Calculated results with some random noise added

When Sn on Hf's site next to interstitial N in monoclinic HfO2 [P21/c] is calculated with approximate DFT-HSE06, the transition level ε(2+/+) measured from the VBM is 2.02 eV.
We ran approximate DFT-HSE06 on the Si-Sc pair (Si_C–Sc_Si) in 4H-silicon carbide and found that its transition level ε(0/-) measured from the VBM is 1.52 eV.
We ran approximate DFT-HSE06 on the H-vacancy pair (H_i–V_Si) in diamond cubic silicon and found that its transition level ε(0/-) measured from the VBM is 1.26 eV.
We ran approximate DFT-HSE06 on N on O's site next to Zn on Ga's site in β-Ga2O3 [C2/m] and found that its transition level ε(0/-) measured from the VBM is 2.45 eV.
When C on Al's site next to Ga on Al's site in alpha-Al2O3 [R-3c] is calculated with approximate DFT-HSE06 (remark: C_Al–Ga_Al(-1) has rearranged away from the named sites; C_Al–Ga_Al(-4) has rearranged away from the named sites; the host may rearrange around C_Al–Ga_Al(-4); C_Al–Ga_Al(-4) may not be converged), the transition level ε(-/4-) measured from the VBM is 6.18 eV.
When the Y-Ti pair (Y_Hf–Ti_Hf) in monoclinic HZO [Pc] (an ordered alloy) is calculated with approximate DFT-HSE06 (remark: the host may rearrange around Ti_Hf–Y_Hf(+1)), the transition level ε(+/0) measured from the VBM is 0.64 eV.
When the vacancy-Ge pair (V_Al–Ge_Al) in w-aluminum nitride is calculated with approximate DFT-HSE06, the transition level ε(-/2-) measured from the VBM is 2.59 eV.
When a H interstitial defect in C-type yttrium(III) oxide is calculated with approximate DFT-HSE06, the transition level ε(+/-) measured from the VBM is 3.63 eV.